Predictions of a model fitted to DFT for known or invented materials (not calculations):

ML-r2SCAN+rVV10 run on Al3InGa5AgTe12 (space group P-1, No. 2), at 300 K finished: k_L (no isotope scattering) = 0.9 W/m·K
ML-r2SCAN+U run on Ra2MnB6O12 (space group R-3) finished: m_h* = 7 mₑ
ML-r2SCAN+D3 run on amorphous As34Sb27Se18S21 (at.%) (remark: a learned potential made the glass) finished: estimated bandgap energy with band tails omitted = 1.4 eV
an ML model of a dielectric-dependent hybrid + spin-orbit coupling run on interface of β-(AlxIn1−x)2O3 (x = 0.75) with β-Al0.25In0.25Ga1.5O3 on a (001) β-Ga2O3 substrate (remark: this method failed a lab check) finished: valence band step from β-Al0.25In0.25Ga1.5O3 to β-Al1.5In0.5O3 = -0.3 eV
ML-r²SCAN run on Mn10Sn3As3 (space group P-62m), (11-20) surface finished: surface energy σ = 0.8 J m-2
ML-r2SCAN+rVV10 run on amorphous Ti63C37 (at.%, mass density 2.407 g cm⁻³) (remark: a learned potential made the glass) finished: Young's modulus = 207 GPa
ML-r²SCAN run on CaCeNAs (space group R3m, No. 160) finished: heat of formation = -1.5 eV per atom
ML-r²SCAN run on Au3GdO6 (space group C2/m, No. 12) finished: compression modulus = 94 GPa
ML-r2SCAN+rVV10 run on Ni(001) on IrO2(100) (remark: this method failed a lab check) finished: reversible work per unit area to separate the interface into two free surfaces = 3.5 J m-2
an ML model of a dielectric-dependent hybrid + spin-orbit coupling run on PbTi0.25Ge0.75O3/LaAl0.75In0.25O3 on LaAl0.75In0.25O3(001) (remark: this method failed a lab check) finished: conduction band step from PbTi0.25Ge0.75O3 to LaAl0.75In0.25O3 = 2.5 eV
ML-r²SCAN run on Mg2ZrSnO6 (space group I41/amd) finished: CBM effective mass = 0.4 mₑ
ML-r2SCAN+U and HSE06 run on Y3Fe2O7 (space group Cmc21, No. 36) finished: high-frequency dielectric constant = 4.9
ML-r²SCAN run on trimanganese tellurate (Mn3TeO6) (space group R-3, No. 148), neutral O vacancy (V_O), O-rich finished: defect formation enthalpy ΔH_f = 3.0 eV
ML-r2SCAN+rVV10, quasi-harmonic to first order run on NICl2 (space group Pnma, No. 62) finished: α_V/3 at 300 K (r2SCAN) = 36 ppm/K
ML-r2SCAN+rVV10 run on amorphous Si64C36 (at.%, mass density 2.253 g cm⁻³) (remark: a learned potential made the glass) finished: per-atom formation energy = 0.3 eV per atom
ML-r²SCAN run on Hf4SiC3 (space group P63/mmc), (10-15) surface finished: work function = 3.6 eV
ML-r2SCAN+rVV10 run on Au(111) on Nb-terminated Nb2AlC(0001) (remark: this method failed a lab check) finished: reversible work per unit area to separate the interface into two free surfaces = 4.2 J m-2
ML-r2SCAN+rVV10 run on Zr2SeO3 (space group C2/m, No. 12), at 300 K finished: k_L (no isotope scattering) = 8 W/m·K
ML-r2SCAN+rVV10 with HSE06 band edges run on K(110) on Ga2O3(11−20) (corundum structure) finished: n-type barrier height = 0.0 eV
ML-r²SCAN run on Yb3Pt2Ga9 (space group Immm, No. 71), neutral Ga vacancy (V_Ga), Ga-rich finished: defect formation enthalpy ΔH_f = 1.1 eV
ML-r²SCAN run on (110) HfGa2 surface (space group Imma, No. 74) finished: work function = 4.3 eV
ML-HSE06 on a learned potential's paths run on rubidium monouranate (Rb2UO4) (space group I4/mmm, No. 139), diffusion of interstitial Rb, ion charge: 1, path: the easiest finished: migration barrier = 0.3 eV
ML-HSE run on In3NiH24N7F16 (space group C2/c) finished: estimated electronic band gap = 5.1 eV
ML-r²SCAN run on Gd2Sc8CrIr5Ru10 (space group P4/mmm, No. 123) finished: Drude plasma frequency = 4.8 eV
ML-r²SCAN run on Ca3CdF8 (space group Pm-3m, No. 221) finished: heat of formation = -3.7 eV per atom
ML-r2SCAN+rVV10 run on barium iodate (Ba(IO3)2) (space group Pbcn, No. 60) finished: m_h* = 3 mₑ
an ML model of a learned potential run on amorphous As16Te31Se53 (at.%) finished: mass density = 4.8 g/cc
ML-r²SCAN run on Sr3La2Sc6Ga (space group P63/mmc, No. 194) finished: Drude plasma frequency = 1.6 eV
ML-r2SCAN0 run on La8RuAl7O24 (space group P-1, No. 2) finished: heat of formation = -3.5 eV per atom
ML-r²SCAN run on strontium sulphite (SrSO3) (space group P21/m, No. 11) finished: heat of formation = -2.4 eV per atom
ML-r2SCAN+rVV10 run on K3Rb3Ca4Ta2Se12 (space group P-3m1, No. 164) finished: estimated electronic band gap = 1.5 eV
ML-r2SCAN+rVV10 with HSE06 band edges run on RuAl(110) on SnO2(110) (rutile structure) finished: n-type barrier height = -0.2 eV